At the ML-r2SCAN level, HgGa2S4 [I-42m] shows an estimated band gap Eg of 1.84 eV.
According to ML-HSE06, trigonal mercury zinc sulfide Hg₃ZnS₄ [P3₁21, no. 152] has an electronic contribution to the dielectric constant of 6.69.
At the ML-r2SCAN level, a largely disordered AuPt electrode on hafnium oxide (remark: a learned potential made the glass) shows a work per unit area to separate the interface without relaxation of 1.08 J/m^2.
According to ML-r²SCAN+rVV10, amorphous As68Al32 oxynitride with 11% N (remark: a learned potential made the glass) has an elastic modulus of 67 GPa.
At the ML-r²SCAN with HSE06's shift level, amorphous As73Hf22In5 oxide (remark: a learned potential made the glass; this method failed a lab check) shows an estimated Tauc gap of 4.71 eV.
At the ML-r²SCAN+rVV10 with HSE06 band edges level, monolayer ZrS3 on VSe2 (remark: this method failed a lab check) shows an n-type Schottky barrier height of 0.55 eV.
At the ML-r²SCAN+U level, triclinic Mn2 O9 Si2 Zn1 [P-1, no. 2] (remark: without LO-TO splitting) shows a highest Γ-point phonon frequency of 1065 cm^-1.
According to ML-r²SCAN+rVV10, monoclinic Ga4 Ge1 S7 [Cm, no. 8] has a formation energy of -0.69 eV atom⁻¹.